Approximate values from a learned model for known or invented materials.

Task: estimate the ML-DFT-r2SCAN result for aluminum bismuth telluride (Al3Bi2Te2) [#12].
Answer: ρλ 39 ×10⁻¹⁶ Ω m²

Task: estimate the ML-DFT-r2SCAN result for Zn2Bi5Rh2O13 [P4/mnc].
Answer: ρλ 77 ×10⁻¹⁶ Ω m²

Q: What does ML-DFT-r2SCAN give for Ge2Ta5SiB2 [#127]?
A: The ρλ is 20 ×10⁻¹⁶ Ω m².

Q: What does ML-DFT-r2SCAN give for Rh2PtZn8 intermetallic [#71]?
A: The ρλ is 14 ×10⁻¹⁶ Ω m².

Q: What does ML-DFT-r2SCAN give for SrCa2MgPdPt3 [#191]?
A: The ρλ is 27 ×10⁻¹⁶ Ω m².

Q: What does ML-DFT-r2SCAN give for Ta3RhC [Pmma]?
A: The ρλ is 14 ×10⁻¹⁶ Ω m².

Q: What does ML-DFT-r2SCAN give for CuAgTeSe2S [#156]?
A: The ρλ is 52 ×10⁻¹⁶ Ω m².

Q: What does ML-DFT-r2SCAN give for Ba2Ga6Pt4Au intermetallic [#166]?
A: The ρλ is 15 ×10⁻¹⁶ Ω m².

Q: What does ML-DFT-r2SCAN give for magnesium silver silicide (Mg2AgSi3) [#187]?
A: The ρλ is 16 ×10⁻¹⁶ Ω m².

Q: What does ML-DFT-r2SCAN give for lanthanum iridium silicide (LaIrSi) [#166]?
A: The ρλ is 23 ×10⁻¹⁶ Ω m².

Task: estimate the ML-r2SCAN+rVV10 result for rubidium tungsten arsenide (Rb2W3As3) [#187].
Answer: ρλ 58 ×10⁻¹⁶ Ω m²

Task: estimate the ML-DFT-r2SCAN result for K2Zr6Ni4SnP9 [#200].
Answer: ρλ 35 ×10⁻¹⁶ Ω m²